A fitted model's guesses for real and hypothetical materials (not first-principles results):

When PrInCl₆ (praseodymium indium chloride) [C2] is calculated with ML-r2SCAN+rVV10 (remark: 4f levels left out), the predicted least direct gap is 4.1 eV.
We ran ML-r2SCAN on SrZn₉Cu₅Pd₈ intermetallic [Cm] and found that its interband ε2 (0.5 eV) is 110.
When the interface between Bi(0001) and VC(001) is calculated with ML-r2SCAN+rVV10 (remark: this method failed a lab check), the contact angle is 7 degrees.
We ran ML-r2SCAN on ThCu₄Zn intermetallic [P6₃mc] and found that its lowest plasmon is 13 eV.
We ran ML-r2SCAN+rVV10 on ZrH2F2 [Im-3m] and found that its density is 4.6 g/cm³.
We ran ML-r2SCAN+rVV10 shifted to the HSE06 gap on InSbSe₃ [R3m] and found that its refractive index at 589 nm (along c) is 4.7.
When Hf₂Cr₂Sn intermetallic [P4/mbm] is calculated with ML-r2SCAN, the reflectance (650 nm) is 54 %.
When LaPt₄Mo₅ intermetallic [P4/mmm] is calculated with ML-r2SCAN, the interband ε2 (1.5 eV) is 40.